Estimated by a model fitted to DFT

{"formula": "baddeleyite-type hafnium oxide", "case": "Mn–Al complex (Mn_Hf–Al_Hf)", "xc": "estimated HSE06 hybrid DFT", "binding energy of the complex (Fermi level in the middle of the gap, positive = bound) [eV]": 0.06}
{"formula": "α-alumina", "case": "Co–Sn complex (Coᵢ–Sn_Al)", "xc": "ML-predicted HSE06 hybrid DFT", "binding energy of the complex ((Sn_Al-Coᵢ)••• formed from Sn_Al• + Coᵢ••, positive = bound) [eV]": -0.99}